Please note that all values here are machine-learned estimates of the indicated method's results, not actual calculations or measurements. Some random noise has been added.

With exchange and correlation described by ML-predicted HSE06 hybrid DFT, the interstitial trapping energy (energy before capture minus energy after, neutral charge states throughout) for the Ti_i defect trapped by the vacancy-centred Te2V cluster in α-germanium is about 2.0 eV.
The entry for Se on Ge's site next to Sr on Ge's site in diamond-cubic Ge (Fd-3m) records the ML-predicted HSE06 hybrid DFT binding energy of the complex for neutral pair from neutral constituents (energy released on pairing) as 2.09 eV.
The ML-predicted HSE06 hybrid DFT functional places the binding energy E_b (neutral defects, positive means attraction) for a complex of boron replacing germanium and the niobium interstitial in zinc-blende GeSi (F-43m, cubic, an ordered alloy) at 1.10 eV.
The ML-predicted HSE06 hybrid DFT data give the binding energy (positive if they attract) (between neutral defects) for the complex formed by Cl at a substitutional site and Li at a substitutional site in germanium as 2.4 eV.
We consider a B–N defect pair (B_i–N_Si) in zinc-blende Si0.5Ge0.5 (an ordered alloy), for which the ML-predicted HSE06 hybrid DFT Eb (neutral defects, energy released on pairing) is 3.8 eV.
ML-predicted HSE06 hybrid DFT sequential binding energy (energy with which the preformed neutral cluster holds one further neutral interstitial) for a single Ag interstitial trapped by a cluster of three As substituted next to a vacancy in α-germanium: 2.9 eV.
Q: What is the ML-predicted HSE06 hybrid DFT total binding energy for a complex of one vacancy and one Ge and three Bi on adjoining lattice sites in Si (remark: all defects neutral)? A: 5.7 eV.
If you need the incremental binding energy (separate cluster and interstitial minus the combined complex, all neutral) for the complex formed when Zr at an interstitial site joins the dopant-decorated vacancy In3V in diamond cubic Si, ML-predicted HSE06 hybrid DFT gives about 1.64 eV.
In ML-predicted HSE06 hybrid DFT, the binding energy of the added interstitial associated with the Al interstitial trapped by a dopant-vacancy complex of composition Se3V in diamond cubic Si (Fd-3m) (remark: all defects neutral) is about 2.34 eV.
ML-predicted HSE06 hybrid DFT puts the interstitial binding energy (relative to the existing neutral cluster and a distant neutral interstitial, positive if bound) for one Mo atom in an interstitial position attached to a monovacancy with one B substituted in its first shell in Ge at about 4.21 eV.
Checked the ML-predicted HSE06 hybrid DFT incremental interstitial binding energy for a single C interstitial bound to the vacancy-dopant cluster P3V in Ge (remark: all defects neutral) and got 2.6 eV.
In the ML-predicted HSE06 hybrid DFT description of the Ga4V complex in diamond-cubic Ge (Fd-3m) after capturing a single Pd interstitial (remark: all defects neutral), the binding energy of the added interstitial is 3.31 eV.
In this work, the binding energy E_b (positive means attraction) for neutral pair from neutral constituents for a nearest-neighbor Cu_i–Cu_Si pair in silicon (Si) at the ML-predicted HSE06 hybrid DFT level is 1.7 eV.
If ML-predicted HSE06 hybrid DFT is used for the F interstitial trapped by a complex of one vacancy and one Mg on adjoining lattice sites in diamond-cubic germanium (Fd-3m, no. 227) (remark: all defects neutral), the resulting incremental interstitial binding energy is about 2.2 eV.
Estimated attachment energy (one extra neutral interstitial joining a neutral cluster, positive if bound) for the defect in silicon made by adding one Pt atom in an interstitial position to a cluster of one B substituted next to a vacancy (ML-predicted HSE06 hybrid DFT): about 5.15 eV.
If ML-predicted HSE06 hybrid DFT is used for Al on Ge's site next to Cd on Ge's site in diamond-cubic Ge (Fd-3m), the resulting E_b for neutral pair from neutral constituents (> 0 is attractive) is 0.65 eV.
For the Cu-Li pair (Cu_{i}–Li_{i}) in diamond-cubic Ge, the E_bind (positive = bound) for neutral pair from neutral constituents expected from ML-predicted HSE06 hybrid DFT is 0.68 eV.
The binding energy (positive if they attract) (between neutral defects) for Li on Ge's site next to Nb on Ge's site in diamond-cubic Ge (Fd-3m), according to ML-predicted HSE06 hybrid DFT, is 2.3 eV.
